# Values estimated by a neural network for materials that may not exist

melt-quenched amorphous Co–Ta–Fe (84 at.% Co, 13 at.% Ta and 3 at.% Fe) by ML-r²SCAN (remark: a learned potential made the glass) → formation energy per atom (E_form) 0.07 eV atom⁻¹
amorphous B58La35Si7 oxynitride with 51% N by ML-r2SCAN+rVV10 (remark: a learned potential made the glass) → formation energy per atom (E_form) -2.13 eV atom⁻¹
amorphous Ge16Se50S34 by ML-r2SCAN+rVV10 (remark: a learned potential made the glass) → formation energy per atom (E_form) -0.06 eV atom⁻¹
glassy Si-Hf-O-N (cation ratio Si:Hf = 73:27, N/(N+O) = 0.5) by ML-r2SCAN+rVV10 (remark: a learned potential made the glass) → formation energy per atom (E_form) -2.12 eV atom⁻¹
glassy HfZrSrOx (Hf:Zr:Sr = 54:27:19) by ML-r2SCAN+rVV10 (remark: a learned potential made the glass) → formation energy per atom (E_form) -3.67 eV atom⁻¹
glassy AlTeOx (Al:Te = 53:47) by ML-r2SCAN+rVV10 (remark: a learned potential made the glass) → formation energy per atom (E_form) -2.11 eV atom⁻¹
glassy GaGeZnOx (Ga:Ge:Zn = 52:39:9) by ML-r2SCAN+rVV10 (remark: a learned potential made the glass) → formation energy per atom (E_form) -1.84 eV atom⁻¹
glassy Si–Se (4 at.% Si and 96 at.% Se) by ML-r2SCAN+rVV10 (remark: a learned potential made the glass) → formation energy per atom (E_form) 0.04 eV atom⁻¹
glassy NbWSiOx (Nb:W:Si = 58:32:10) by ML-r2SCAN+rVV10 (remark: a learned potential made the glass) → formation energy per atom (E_form) -2.58 eV atom⁻¹
amorphous Nb48N28Zn24 oxide by ML-r2SCAN+rVV10 (remark: a learned potential made the glass) → formation energy per atom (E_form) -2.34 eV atom⁻¹
glassy ScZrPOx (Sc:Zr:P = 71:26:3) by ML-r2SCAN+rVV10 (remark: a learned potential made the glass) → formation energy per atom (E_form) -3.72 eV atom⁻¹
glassy Ge–Sb–Te–Se (25 at.% Ge, 12 at.% Sb, 38 at.% Te and 25 at.% Se) by ML-r2SCAN+rVV10 (remark: a learned potential made the glass) → formation energy per atom (E_form) -0.05 eV atom⁻¹
glassy Si-Bi-O-N (cation ratio Si:Bi = 52:48, N/(N+O) = 0.25) by ML-r2SCAN+rVV10 (remark: a learned potential made the glass) → formation energy per atom (E_form) -1.87 eV atom⁻¹
amorphous Si71K23Ge6 oxide by ML-r2SCAN+rVV10 (remark: a learned potential made the glass) → formation energy per atom (E_form) -2.81 eV atom⁻¹
glassy In-La-O-N (cation ratio In:La = 92:8, N/(N+O) = 0.32) by ML-r2SCAN+rVV10 (remark: a learned potential made the glass) → formation energy per atom (E_form) -1.37 eV atom⁻¹
melt-quenched amorphous Mo–Lu–Al (62 at.% Mo, 24 at.% Lu and 14 at.% Al) by ML-r²SCAN (remark: a learned potential made the glass) → formation energy per atom (E_form) 0.10 eV atom⁻¹
glassy B–P–C–H (9 at.% B, 25 at.% P, 9 at.% C and 57 at.% H, density 2.696 g/cm³) by ML-r2SCAN+rVV10 (remark: a learned potential made the glass) → formation energy per atom (E_form) 0.20 eV atom⁻¹
glassy Si₀.₇₉₈N₀.₂₀₂:H (11 at.% H, density 2.437 g/cm³) by ML-r2SCAN+rVV10 (remark: a learned potential made the glass) → formation energy per atom (E_form) -0.11 eV atom⁻¹
glassy SiAlTaOx (Si:Al:Ta = 51:41:8) by ML-r2SCAN+rVV10 (remark: a learned potential made the glass) → formation energy per atom (E_form) -3.03 eV atom⁻¹
melt-quenched amorphous W–Ca (73 at.% W and 27 at.% Ca) by ML-r²SCAN (remark: a learned potential made the glass) → formation energy per atom (E_form) 0.56 eV atom⁻¹
glassy B₀.₃₉₅C₀.₆₀₅:H (19 at.% H, density 1.707 g/cm³) by ML-r2SCAN+rVV10 (remark: a learned potential made the glass) → formation energy per atom (E_form) 0.29 eV atom⁻¹
glassy AlTiLaOx (Al:Ti:La = 71:20:9) by ML-r2SCAN+rVV10 (remark: a learned potential made the glass) → formation energy per atom (E_form) -3.32 eV atom⁻¹
glassy As–Te–Se (7 at.% As, 8 at.% Te and 85 at.% Se) by ML-r2SCAN+rVV10 (remark: a learned potential made the glass) → formation energy per atom (E_form) 0.09 eV atom⁻¹
amorphous Ni49N16Y35 at 3.194 g/cm³ by ML-r2SCAN+rVV10 (remark: a learned potential made the glass) → formation energy per atom (E_form) -0.33 eV atom⁻¹